Neural-network predictions (not calculations):

When F on O's site in Sr2BiV3O11 in P-1 (in the growth that favours it most) is calculated with ML-r2SCAN with HSE06 band edges (remark: further charges may be stable), the energy of defect formation with the Fermi level at the gap centre is 0.16 eV.

When the interface between HoTaO4 and GaN is calculated with ML-r2SCAN with hybrid band edges (remark: a learned potential made the glass; this method failed a lab check; 4f levels left out), the ΔEc (HoTaO4 relative to GaN) is 1.60 eV.

When amorphous Al44La26Si16Sc14 oxide is calculated with an ML model of a learned potential, the density ρ is 4.02 g/cm3.

When the monoclinic CsAgIBr (10-1) surface in No. 15 is calculated with ML-r2SCAN, the ionization potential is 5.51 eV.

We ran ML-r2SCAN+rVV10 on monoclinic Tl2ThTe3 in No. 12 and found that its ΔEf is -0.93 eV/atom.

When monoclinic CsTeN3O6 in No. 14 is calculated with ML-r2SCAN, the effective mass of a hole (m*h) is 5.2 m_e.

When KV3O8 in P21/m is calculated with ML-r2SCAN and r2SCAN+rVV10, the high-frequency dielectric constant is 4.29.

We ran ML-r2SCAN+rVV10 on rhombohedral LuAsO3 in No. 148 and found that its incompressibility is 41.0 GPa.

We ran ML-r2SCAN with hybrid band edges on the interface between Nb0.6Si0.4O2.3 and 1L WSe2 (remark: a learned potential made the glass; this method failed a lab check) and found that its ΔEc (Nb0.6Si0.4O2.3 relative to WSe2) is -0.22 eV.

We ran ML-r2SCAN+rVV10 on bcc Li (111) grown on 4H SiC (0001)A (remark: this method failed a lab check) and found that its separation work is 3.00 J/m2.

We ran ML-r2SCAN on Sc and Ga on each other's sites in orthorhombic ScGa2 in No. 63 (charge: 0) and found that its formation energy of a close antisite pair is 2.26 eV.

When the triclinic Sr2Ca4MnPb2F18 (001) surface in No. 1 is calculated with ML-r2SCAN, the surface energy γ is 0.49 J/m2.

We ran ML-r2SCAN on monoclinic CaNbGaO5 in No. 14 and found that its incompressibility is 111 GPa.

We ran ML-r2SCAN+rVV10 on tetragonal strontium hydride bromide (SrHBr) in No. 129 and found that its predicted Eg is 4.17 eV.

When Ta(110) on VB(111) (CrB structure) is calculated with ML-r2SCAN+rVV10 (remark: this method failed a lab check), the ideal work of separation (W_sep) is 5.34 J/m2.

We ran ML-HSE06 on monoclinic MgCoV4O12 in No. 15 and found that its high-frequency dielectric constant is 3.92.

When N incorporated on the Se sublattice in monoclinic hafnium triselenide (HfSe3) in No. 11 is calculated with ML-DD-RSH-CAM (remark: further charges may be stable), the (0/-1) level relative to the valence band maximum is 0.44 eV.

When the (112) surface of CaOs2GaC in Cmcm is calculated with ML-RPBE, the energy of nitrogen adsorption with the revised Perdew–Burke–Ernzerhof (RPBE) functional is -0.84 eV.

We ran ML-r2SCAN+rVV10 on glassy Bi-Zr-Ba-O (cation ratio Bi:Zr:Ba = 80:14:6) (remark: a learned potential made the glass) and found that its elastic modulus is 45.2 GPa.

When orthorhombic ordered In0.5Al0.5Sb0.125As0.875 in No. 17 is calculated with ML-r2SCAN+rVV10, the predicted Eg is 1.01 eV.

When orthorhombic InGaSn2S5 in No. 36 is calculated with ML-r2SCAN+rVV10, the ΔEf is -0.64 eV/atom.

We ran ML-r2SCAN on monoclinic TaTi12Fe7Rh10 in No. 6 and found that its ΔEf is -0.57 eV/atom.

When orthorhombic KCuUSe3 in No. 63 is calculated with ML-r2SCAN+rVV10, the effective mass of a hole (m*h) is 4.3 m_e.

We ran ML-r2SCAN on the monoclinic LiSrFeN2 (40-1) surface in No. 12 and found that its ionization potential is 2.34 eV.